Neither calculated nor measured, every value below is a machine-learned model's estimate of what the named method would find. Some random noise has been added.

The surrogate r2SCAN functional places the relaxed interfacial work of separation for the interface between potassium(110) and rock salt-type titanium carbide (110) containing H at an areal density of 3.4 nm^-2 (remark: not checked against measurements) at 0.54 J m-2.
Using surrogate r2SCAN, we find that the segregation energy (energy change on moving the dopant from inside the semiconductor to its most stable interface site) for lead (fcc) on silicon(001) with a single Cu interstitial at the interface (remark: an idealized interface) is about -1.2 eV.
The entry for the oxygen vacancy paired with silicon substituting for copper in cuprite Cu2O records the surrogate HSE06 binding energy of the complex for neutral pair from neutral constituents (energy cost of separating the pair) as about 0.8 eV.
The surrogate HSE06 functional places the attachment energy (one extra neutral interstitial joining a neutral cluster, positive if bound) for α-Ge containing interstitial Ti attached to the Al2V cluster at 2.38 eV.
Based on surrogate r2SCAN, the solute segregation energy (energy with the dopant at its preferred interface site less that with it in the semiconductor) for one N atom in place of a host Ge atom at the interface that germanium(001) forms with Ni₂Ga₃ (relaxed from COD 7221118) (remark: an idealized interface) is estimated at -1.58 eV.
As for Cl on S's site next to Hf on W's site in 2H-WS2 (P63/mmc), the complex binding energy (> 0 is attractive) for neutral defects with surrogate HSE06 comes out at about 2.1 eV.
In this work, the E_bind (neutral pair from neutral constituents, > 0 is attractive) for Te on As's site next to interstitial B in cubic BAs (F-43m) at the surrogate HSE06 level is about 0.0 eV.
